| Compound | Symmetry | Theory | Result |
|---|---|---|---|
| monoclinic AgO4Rh2 | P2/m | ML-r2SCAN | K_0 109 GPa |
| CaGe(PO4)2 | C2/m | ML-r²SCAN+U | estimated bandgap 5.15 eV |